Estimated by a model fitted to DFT

When HfMo₂(100) covered by Li(100) is calculated with ML-estimated r2SCAN+rVV10, the separation work is 2.3 J/m².
When AlAs(110) covered by tetragonal BaTiO₃(210) is calculated with ML-estimated r2SCAN+rVV10, the separation work is 1.01 J/m².